Values estimated by a neural network for real and hypothetical materials (not simulated directly).

ML-r²SCAN run on tetragonal Nb2CrIr9 (P4/mmm) finished: incompressibility = 329 GPa
ML-r2SCAN+rVV10 run on Pt7Au (P4/mmm), (221) surface finished: surface formation energy = 2.0 J m-2